formula; symmetry; functional; plasma frequency [eV]
tetragonal Ge1 Pd6 W1; No. 123; ML-r²SCAN; 3.35
Ca2PtSb; Fm-3m; ML-r²SCAN; 4.96